tetragonal Ir6FeMg4Y8Ba2 in I4/mmm by ML-r²SCAN -> bulk modulus 47.0 GPa
cobalt aluminide (100)/neodymium phosphate (001) by ML-r2SCAN+rVV10 with HSE06 band edges (remark: this method failed a lab check; 4f levels left out) -> electron barrier 2.82 eV
cubic BaO in Fm-3m, nitrogen on the oxygen site (N_O) by ML-HSE06 (remark: further charges may be stable) -> transition level above valence band (0/-1) 2.19 eV
K2PtIn2O6 in C2/m by ML-HSE06 -> static dielectric constant 8.7